Neural-network predictions for materials that may not exist (not simulated directly):

ML-r2SCAN+rVV10 gives single-layer InSe in contact with PdTe2 a unrelaxed work of separation of 0.28 J/m². ML-r2SCAN+rVV10 predicts that single-layer PdSe2 in contact with Cd(10-10) has a unrelaxed work of separation of 0.51 J/m². ML-r2SCAN+rVV10 gives monolayer PtS2 on Ti2CCl2 a unrelaxed work of separation of 0.24 J/m². ML-r2SCAN+rVV10 gives monolayer ZrS2 on Bi(0001) a unrelaxed work of separation of 0.35 J/m². ML-r2SCAN+rVV10 gives single-layer WSSe (S side down) in contact with NiSi2(110) a unrelaxed work of separation of 0.36 J/m². ML-r2SCAN+rVV10 predicts that single-layer TiS3 in contact with ZrC(100) has a unrelaxed work of separation of 0.69 J/m². ML-r2SCAN+rVV10 gives single-layer MoSSe (Se side down) in contact with Rh(100) a unrelaxed work of separation of 1.57 J/m². ML-r2SCAN+rVV10 predicts that single-layer ZrS2 in contact with PtTe has a unrelaxed work of separation of 0.29 J/m². ML-r2SCAN+rVV10 predicts that single-layer α-In2Se3 (tetrahedral In down) in contact with RuO2(110) has a unrelaxed work of separation of 0.40 J/m². ML-r2SCAN+rVV10 gives monolayer α-In2Se3 (tetrahedral In down) on Y(10-10) a unrelaxed work of separation of 6.19 J/m². ML-r2SCAN+rVV10 gives single-layer SnS in contact with PdTe2 a unrelaxed work of separation of 0.39 J/m². ML-r2SCAN+rVV10 predicts that single-layer WSe2 in contact with TiN(100) has a unrelaxed work of separation of 0.64 J/m². ML-r2SCAN+rVV10 gives single-layer ZrNCl in contact with PtTe a unrelaxed work of separation of 0.23 J/m². ML-r2SCAN+rVV10 predicts that single-layer HfSe2 in contact with VTe2 has a unrelaxed work of separation of 0.27 J/m². ML-r2SCAN+rVV10 predicts that single-layer GeS in contact with Ta(100) has a unrelaxed work of separation of 5.67 J/m². ML-r2SCAN+rVV10 gives single-layer SnO in contact with HfTe2 a unrelaxed work of separation of 0.20 J/m².